Within ML-DFT (r2SCAN), amorphous La77In23 oxide (remark: a learned potential made the glass) is found to have a static dielectric constant of 24. rhombohedral AlBeGaO₄ (space group R3̄, rhombohedral) was studied in ML-DFT (r2SCAN), where its formation energy equals -2.7 eV per atom. Within ML-r²SCAN+U, cubic Ba₃Mo₂O₁₂Si₃ (space group Ia3̄d, cubic) is found to have an elastic shear modulus of 58 GPa. The (02-3) surface of Nd8Cr7RuO24 (space group P-1) was studied in ML-r²SCAN+U, where its surface energy per unit area equals 1.6 J m-2. Within ML-r²SCAN+rVV10 with HSE06 band edges, the interface between Rh (001) and LiYF₄ (112) is found to have an n-type SBH of 4.5 eV. Within ML-r²SCAN+rVV10, a rhombohedral LaLiS₂(101̄4) slab (space group R3̄m, rhombohedral) is found to have an ionization potential (IP) of 5.2 eV. a tetragonal InSn₃Zr₁₂(001) slab (space group P4/mmm, tetragonal) was studied in ML-RPBE, where its DFT-RPBE adsorption energy E_ads of S equals -3.4 eV. triclinic Sb₅Te₁₂Ti (space group P1̄, triclinic) was studied in ML-r²SCAN+rVV10, where its formation energy equals -0.2 eV per atom. trigonal Ag₆BiInO₁₆V₄ (space group P3̄m1, trigonal) was studied in ML-DFT (r2SCAN), where its hole effective mass m_h* equals 5 m₀. Within ML-r²SCAN+rVV10, monoclinic AuBi₂Sr₂ (space group C2/m, monoclinic) is found to have a plasma energy of 1.5 eV. Lu2Sn2O7 (space group I4/m) was studied in an ML model of a calculation of effective masses (r²SCAN on HSE06's structure, without spin-orbit coupling), where its average hole effective mass equals 2.4 m₀. a LaS (100)/cubic ZnS (110) stack, lattice match 2 was studied in ML-r²SCAN+rVV10 (remark: this method failed a lab check), where its work of separation equals 0.9 J m-2. orthorhombic Ga₃PdSc₄ (space group Pmm2, orthorhombic) was studied in ML-DFT (r2SCAN), where its formation energy equals -0.7 eV per atom. Within ML-HSE06 + SOC, the MgTe₀.₂₅S₀.₇₅/AlAs heterojunction (substrate: GaAs(001)) (remark: this method failed a lab check) is found to have a conduction-band edge of the second layer above that of the first layer of -0.2 eV. cubic Ga₈NSb₇ (space group F4̄3m, cubic) was studied in ML-DFT (r2SCAN), where its bulk resistivity at room temperature equals 74 μΩ-cm. monoclinic sodium beryllate (space group P2₁/m, monoclinic) was studied in ML-DFT (r2SCAN), where its ε_elec from r2SCAN equals 2.5. Within ML-r²SCAN+U and HSE06, orthorhombic CrO₈VY₂ (space group F222, orthorhombic) is found to have a static dielectric constant κ of 13. an orthorhombic CdFLiO₄S(001) slab (space group Pnma, orthorhombic) (from the bulk band edges) was studied in ML-DFT (r2SCAN), where its ionization potential (IP) equals 7.7 eV. Within ML-DFT (r2SCAN), tetragonal AuCuSc₂ (space group P4/mmm, tetragonal) is found to have an elastic shear modulus of 44 GPa. monoclinic FeSi₅Zr (space group Pm, monoclinic) was studied in ML-DFT (r2SCAN), where its estimated bandgap equals 0.0 eV. monoclinic Be₂MgO₄Zn (space group Pc, monoclinic) was studied in ML-DFT (r2SCAN), where its hole effective mass m_h* equals 2.5 m₀. the CoSi₂ (111)–monolayer BiOCl interface was studied in ML-r²SCAN+rVV10 with HSE06 band edges (remark: this method failed a lab check), where its n-type SBH equals 0.2 eV. Within ML-DFT (r2SCAN), cubic Co₂CuRhSc₂Zn₂ (space group F4̄3m, cubic) is found to have an elastic shear modulus of 51 GPa. Within an ML model of a dielectric-dependent hybrid + SOC, the β-Ga₀.₅Al₁.₅O₃/β-AlGaO₃ heterojunction (substrate: β-Al₀.₇₅In₀.₅Ga₀.₇₅O₃(001)) (remark: this method failed a lab check) is found to have a valence-band edge of the first layer above that of the second layer of -0.2 eV. Interstitial H in Se (space group P3121) was studied in ML-hybrid DFT (HSE06) (remark: further charges may be stable), where its E(0/-1) - E_VBM equals 0.9 eV. the Zn (101̄0)–monolayer TiS₃ interface was studied in ML-r²SCAN+rVV10, where its work of adhesion W_adh for rigid separation equals 0.5 J m-2. Selenium-site antimony in trigonal AgGaP₂Se₆ (space group P3̄1c, trigonal) (in the growth limit that most favours this defect) was studied in ML-r²SCAN+rVV10 with HSE06 band edges (remark: further charges may be stable), where its E_form (E_F at midgap) equals 1.6 eV. Within ML-r²SCAN with hybrid band edges, amorphous InTaO4 on monolayer WS2 (remark: a learned potential made the glass; this method failed a lab check) is found to have a conduction-band edge of the insulator above that of the semiconductor of 0.2 eV. Within ML-DFT (r2SCAN), amorphous SiO₂-P₂O₅-Al₂O₃ (24.7 mol% P₂O₅ and 8.7 mol% Al₂O₃, balance SiO₂) (remark: a learned potential made the glass) is found to have a static dielectric constant of 4.2. Within ML-r²SCAN+U, tetragonal B₂CeHf₂NaO₁₀ (space group I4₁/a, tetragonal) is found to have an estimated bandgap of 0.5 eV. the interface between Al (001) and Ti-terminated Ti₂SC (0001) was studied in ML-r²SCAN+rVV10 (remark: this method failed a lab check), where its work of separation equals 3.8 J m-2. MnNi6Al (space group Fm-3m) was studied in ML-DFT (r2SCAN), where its estimated bandgap equals 0.0 eV.